Predictions of a model fitted to DFT for materials that may not exist

Mg2RuN9 (P4/mmm) by ML-DFT-r2SCAN => largest sphere-integrated spin magnetisation 0.54 μB
monoclinic NpLaK2S4 (P2/m) by ML-DFT-HSE06 => estimated smallest direct gap 1.86 eV